Values estimated by a neural network for real and hypothetical materials (not calculations):

According to ML-DFT (r2SCAN), monoclinic P3 S13 Sb3 in Cm has an effective hole mass of 2.66 m_e.